These calculated values have been blurred a little, so none is exact.

The approximate HSE06 with spin–orbit coupling value of the conduction band offset (Si0.4375Ge0.5625 relative to Si0.90625Ge0.09375) for Si0.90625Ge0.09375/Si0.4375Ge0.5625 on Si0.4375Ge0.5625(001) is 0.6 eV.
In approximate HSE06 with spin–orbit coupling, the conduction band offset (AlAs0.25Sb0.75 relative to In0.9375Ga0.0625As) associated with In0.9375Ga0.0625As/AlAs0.25Sb0.75 on AlAs0.25Sb0.75(001) is 1.4 eV.
Question: For In0.75Ga0.25As0.5625Sb0.4375/In0.125Al0.875Sb (substrate: GaSb(001)), what is the conduction band offset (In0.125Al0.875Sb relative to In0.75Ga0.25As0.5625Sb0.4375) in approximate HSE06 with spin–orbit coupling? Answer: about 0.93 eV.
The approximate dielectric-dependent hybrid with spin–orbit coupling data give the conduction band offset (SrTiO3 relative to KTaO3) for KTaO3/SrTiO3 (substrate: Ca0.5Pb0.5TiO3(001)) (remark: this method failed a lab check: barrier for electrons) as about 0.27 eV.
